Estimates, from a fitted model

Columns: ML-estimated band gap [eV]; ML-estimated heat conductivity [W/(cm K)]
Ag₃SbTe₃S = 0.54, 0.00313
Ag₁.₆Cd₀.₀₂₅Zn₁.₂₂₅Si₀.₉₈S₄ = 3.11, 0.0061
BaLi₂Sn₀.₈₅Si₀.₁₅S₄ (space group I4̄2m) = 3.18, 0.0186
Na₆Dy₄Cd₅Si₃S₂₀ = 3.10, 0.0095
Lu₀.₅₄Pr₀.₄₆AsO₄ (space group I4₁/amd) = 5.36, 0.065
Sn3AsO5F = 2.72, 0.0228
EuMnGeS₄ = 2.29, 0.0144
Cs2AgCl2F = 4.07, 0.00324